Surrogate-model predictions

At the estimated DFT-HSE06 level, Zr-site Mg neighboring Zr-site Mn in monoclinic zirconia (No. 14) (remark: shallow levels aren't counted) shows a (+/2+) level relative to the valence band maximum of 0.47 eV.
According to ML-DFT-HSE06, C on Hf's site next to interstitial K in monoclinic HfO2 (P21/c) (remark: shallow levels aren't counted) has a (-/+) level relative to the valence band maximum of 3.91 eV.
According to ML-estimated DFT-HSE06, Si-site Be neighboring an interstitial Cu atom in alpha-quartz silica (No. 154) has an association energy (positive if bound) for (Be_Si–Cu_i)[+] from Be_Si[0] + Cu_i[+] of 3.18 eV.
At the ML-DFT-r2SCAN level, Ca_i diffusion in Y3Al5O12 (YAG) (No. 230) (garnet, 2+ charge state) shows a migration barrier of 0.89 eV.